Rough figures, taken from calculations and perturbed at random.

For reference, the approximate PBE0 (3+/2+) level relative to the valence band maximum for N(O)-N(O) in ordered Hf₀.₅Zr₀.₅O₂ (Pc, ordered alloy) is 2.36 eV.
With approximate PBE0, the (-/2-) level relative to the valence band maximum for V(Al)-V(O) in alpha-aluminium oxide is 5.4 eV.
According to approximate DFT-r2SCAN, the (+/0) level relative to the valence band maximum for Mg(Al)-Mg(Al) in w-aluminium nitride equals -0.5 eV.
Checked the approximate DFT-r2SCAN (2+/+) level relative to the valence band maximum for Hf(Zr)-V(O) in monoclinic zirconium oxide and got 3.5 eV.
The approximate DFT-r2SCAN (+/-) level relative to the valence band maximum for Cu on Ga's site next to a vacancy of As in zinc-blende GaAs (F-43m) is about 0.5 eV.
The approximate PBE0 number for the (-/3-) level relative to the valence band maximum of Ca(Zr)-Hᵢ in monoclinic zirconium oxide is 5.08 eV.
In approximate PBE0, the (+/0) level relative to the valence band maximum associated with Sr(Hf)-Cuᵢ in m-hafnium dioxide is about 1.46 eV.
The approximate PBE0 result for the (0/2-) level relative to the valence band maximum of Si(Hf)-Si(Hf) in ordered Hf₀.₅Zr₀.₅O₂ (Pc, ordered alloy) (remark: some electrons of Si_Hf–Si_Hf(-2) may be the host's own) is about 5.06 eV.
Result for W on Hf's site next to interstitial H in monoclinic HfO2 (P21/c) (remark: some electrons of W_Hf–H_i(-2) may be the host's own; some electrons of W_Hf–H_i(-3) may be the host's own), approximate DFT-r2SCAN level, (2-/3-) level relative to the valence band maximum: about 4.24 eV.
